Estimates, from a fitted model

# ML-estimated shear modulus G [GPa]; ML-estimated bulk modulus [GPa]; ML-estimated θ_D [K]; ML-estimated volume per atom [Å³ per atom]
Sr<sub>8</sub>Ga<sub>12.5</sub>Si<sub>27</sub>Ge<sub>6.5</sub> = 39, 72, 340, 20.5
LuCo = 48, 100, 280, 17.85
Rb<sub>2</sub>AgYB<sub>2</sub>O<sub>6</sub> = 27, 66, 320, 14.94
Ca<sub>0.9</sub>Sr<sub>0.1</sub>CO<sub>3</sub> = 33, 71, 480, 12.01
AlTiMo = 76, 153, 430, 15.82
ZrRuAu = 74, 191, 290, 17.18
Rh<sub>2</sub>Ti<sub>2</sub>Se<sub>5</sub>S<sub>2</sub> = 31, 59, 250, 19.32
Y<sub>1.74</sub>Zn<sub>0.26</sub>Ru<sub>2</sub>O<sub>7</sub> = 78, 193, 500, 11.77
Hg<sub>11</sub>Te<sub>6</sub>Se<sub>5</sub> = 15, 48.3, 140, 30.9
GdGaS<sub>3</sub> = 30, 68, 280, 21.6
Sr<sub>3</sub>H<sub>4</sub>C<sub>2</sub>O<sub>6</sub> = 21, 42.6, 340, 12.31
Ba<sub>2</sub>TiGeO<sub>6</sub> = 90, 142, 480, 13.07
Zn<sub>0.9</sub>Pd<sub>0.1</sub> = 41, 94, 310, 14.64
ZnCo2TiAs2 = 64, 131, 350, 14.31
Li<sub>2</sub>Si<sub>3</sub>PtO<sub>9</sub> = 50, 89, 520, 10.79
ScNbPd = 47, 139, 290, 17.98